Estimated by a model fitted to DFT

crystal, space group, system, functional, remark, result
β-Ga2O3, C2/m, Lu on Ga's site next to S on O's site, estimated HSE06, shallow levels aren't counted, (5+/4+) transition level above the valence band 0.46 eV
wurtzite ZnO, -, S-Ba pair (S(O)–Ba(Zn)), ML-estimated HSE06, shallow levels aren't counted, (2+/0) transition level above the valence band 0.44 eV
4H-SiC, -, W-As pair (W(Si)–As(Si)), surrogate HSE06, shallow levels aren't counted, (2+/1+) double donor level above the valence band 1.45 eV
Si-I, -, pair made of an interstitial vanadium atom and an interstitial Cu atom, ML-estimated HSE06, shallow levels aren't counted, (2+/1+) double donor level above the valence band 0.48 eV
monoclinic ZrO2, -, Li-Cd pair (Li(Zr)–Cd(Zr)), surrogate HSE06, shallow levels aren't counted, (1+/0) donor level above the valence band 0.7 eV
zinc-blende Si0.5Ge0.5, -, "pair made of an interstitial vanadium atom and a Ge vacancy, chemically ordered alloy", estimated HSE06, shallow levels aren't counted, (1+/0) donor level above the valence band 0.15 eV
HfO2, Pca21, B on Hf's site next to Zr on Hf's site, estimated HSE06, shallow levels aren't counted, (2+/1+) double donor level above the valence band 0.54 eV
CuAu-I ordered InGaAs2, P-4m2, "Sn on In's site next to interstitial vanadium (V, which isn't a vacancy), an ordered alloy", ML-predicted HSE06, shallow levels aren't counted, (3+/2+) triple donor level above the valence band 0.02 eV
zinc-blende AlAs, F-43m, Cu-Si pair (Cu(i)–Si(Al)), ML-estimated HSE06, shallow levels aren't counted, (2+/0) transition level above the valence band 1.4 eV
w-AlN, -, Mn-B pair (Mn(Al)–B(Al)), estimated HSE06, shallow levels aren't counted, (2+/1+) double donor level above the valence band 0.84 eV
cubic Y2O3, Ia-3, I on O's site next to interstitial Na, ML-HSE06, shallow levels aren't counted, (0/2-) transition level above the valence band 5.61 eV
α-Al2O3, R-3c, Be-As pair (Be(Al)–As(Al)), surrogate HSE06, shallow levels aren't counted, (1+/1-) transition level above the valence band 4.33 eV
zinc-blende GaAs, F-43m, Ga on As's site next to Mg on Ga's site, estimated HSE06, shallow levels aren't counted, (1+/0) donor level above the valence band 0.13 eV
tetragonal SrTiO3, -, Li-Li pair (Li(Ti)–Li(Sr)), surrogate HSE06, shallow levels aren't counted, (1-/2-) double acceptor level above the valence band 0.58 eV
rhombohedral perovskite LaAlO3, -, As-Ag pair (As(La)–Ag(Al)), ML-predicted HSE06, shallow levels aren't counted, (1+/0) donor level above the valence band 1.26 eV
zinc-blende GaP, F-43m, vacancy-Se pair (V(Ga)–Se(P)), ML-predicted HSE06, shallow levels aren't counted, (0/1-) acceptor level above the valence band 0.48 eV
wurtzite GaN, P6_3mc, Cu-Hf pair (Cu(i)–Hf(Ga)), surrogate HSE06, shallow levels aren't counted, (2+/0) transition level above the valence band 2.5 eV
2H-MoS2, -, Zr-P pair (Zr(Mo)–P(S)), ML-HSE06, shallow levels aren't counted, (0/1-) acceptor level above the valence band 0.1 eV
α-SnO, P4/nmm, Fe-Al pair (Fe(Sn)–Al(Sn)), ML-estimated HSE06, shallow levels aren't counted, (1+/0) donor level above the valence band 0.26 eV
beta-Si3N4, -, Sn-Mg pair (Sn(Si)–Mg(Si)), estimated HSE06, shallow levels aren't counted, (0/1-) acceptor level above the valence band 0.83 eV
anatase TiO2, I4_1/amd, Sr-Si pair (Sr(Ti)–Si(O)), ML-estimated HSE06, shallow levels aren't counted, (4+/2+) transition level above the valence band 2.56 eV
BN, F-43m, Li-Mg pair (Li(i)–Mg(B)), surrogate HSE06, shallow levels aren't counted, (1+/0) donor level above the valence band 0.18 eV
zinc-blende InP, F-43m, Sc-P pair (Sc(In)–P(In)), ML-HSE06, shallow levels aren't counted, (2+/1+) double donor level above the valence band 0.94 eV
hexagonal La2O3, P-3m1, Cu-Y pair (Cu(i)–Y(La)), ML-estimated HSE06, shallow levels aren't counted, (2+/1+) double donor level above the valence band 2.02 eV
bixbyite In2O3, Ia-3, Sb on In's site next to W on In's site, ML-predicted HSE06, shallow levels aren't counted, (4+/3+) transition level above the valence band 2.21 eV
zinc-blende CdTe, F-43m, Li-C pair (Li(Cd)–C(Te)), ML-HSE06, shallow levels aren't counted, (1-/3-) transition level above the valence band 0.96 eV
HfSiO4, I4_1/amd, Y-Mg pair (Y(Hf)–Mg(Hf)), ML-estimated HSE06, shallow levels aren't counted, (2-/3-) triple acceptor level above the valence band 1.49 eV
2H-WS2, -, vacancy-Al pair (V(S)–Al(W)), surrogate HSE06, shallow levels aren't counted, (1-/2-) double acceptor level above the valence band 0.5 eV
InGaZnO4, P2/m, "vacancy-Sb pair (V(Zn)–Sb(Ga)), chemically ordered alloy", surrogate HSE06, shallow levels aren't counted, (1+/0) donor level above the valence band 0.61 eV